| Formula | Symmetry | System | Functional | Remark | Result |
|---|---|---|---|---|---|
| rhombohedral Zn9YCa2 | R-3m, rhombohedral | - | ML-r2SCAN | - | modulus of rigidity 38.5 GPa |
| triclinic K2ZnSbS4H(1-10) surface | P-1, triclinic | - | ML-r2SCAN | - | surface formation energy 0.21 J m⁻² |
| La2ReWS6 | Fmmm | - | ML-r2SCAN | - | bulk modulus K 87 GPa |
| Zr (10-11)/Gd3BiO3 (100) | - | - | ML-r2SCAN+rVV10 with HSE06 band edges | this method failed a lab check; 4f levels left out | electron barrier height 0.70 eV |
| ZrCu | Cmcm | Cu migration by the vacancy mechanism, path: the easiest | ML-r2SCAN on a learned potential's paths | - | migration barrier E_m 0.60 eV |
| CdCl2 (0001) on a Rb2S (111) substrate | - | - | ML-r2SCAN+rVV10 with HSE06 band edges | - | hole barrier from CdCl2 into Rb2S -4.30 eV |
| TaS2 (0001)/MgF2 (100) interface | - | - | ML-r2SCAN+rVV10 | this method failed a lab check | work of separation 0.19 J m⁻² |
| a-Sn–Ga–Si–Zn–O (22.38 at.% Sn, 8.39 at.% Ga, 3.5 at.% Si, 0.7 at.% Zn and 65.03 at.% O) | - | - | ML-r2SCAN+rVV10 | a learned potential made the glass | gravimetric density 5.90 g/cm3 |
| orthorhombic HfPb3Se2 | Immm, orthorhombic | - | ML-r2SCAN+rVV10 | - | modulus of rigidity 22.3 GPa |
| hexagonal Hf | P63/mmc, hexagonal | dilute Pt solute | ML-r2SCAN | - | enthalpy of solution from the pure element -0.97 eV |
| crystalline MoZn gate on amorphous HfO2 | - | - | ML-r2SCAN | a learned potential made the glass; this method failed a lab check | effective metal work function 4.01 eV |
| a-Ba–Si–Hf–O–N (17.8 at.% Ba, 15.7 at.% Si, 7.9 at.% Hf, 45.7 at.% O and 12.9 at.% N) | - | - | ML-r2SCAN with HSE06's shift | a learned potential made the glass; this method failed a lab check | estimated Tauc bandgap E_g 4.24 eV |